As4Ga2SnZn in I-4, tetragonal | ML-r²SCAN+rVV10, quasi-harmonic to first order | r²SCAN orientation-averaged coefficient of linear thermal expansion at 300 K 6 ppm/°C
Pd75P18Mo7 glass | ML-r²SCAN (remark: a learned potential made the glass) | formation energy per atom -0.3 eV/atom
LaO9V3 in P21/m, monoclinic, diffusion of interstitial La, ion charge: 3, path: the easiest | ML-HSE06 on a learned potential's paths | migration energy ΔEm 2.2 eV
CaMn3O6 in Cmc21, (100) surface | ML-r²SCAN | r²SCAN adsorption energy of CH3 0.1 eV
Sr2Pd3GaAl4 in P-4m2, Al migration by the vacancy mechanism, path: the easiest | ML-r²SCAN on a learned potential's paths | migration energy ΔEm 1.1 eV
a-SiO2/a-HfO2 interface with Nb–Ti oxide interlayer (cation ratio 75:25) | ML-r²SCAN (remark: a learned potential made the glass; this method failed a lab check; the HfO2 is largely crystalline) | ΔVt -0.20 V
O6Ra2TaTl(11-20) in R-3, rhombohedral | ML-r²SCAN | ionization energy 6.0 eV
Al5Ba2Mg15Mo in P-1, triclinic | ML-r²SCAN | formation energy per atom 0.0 eV/atom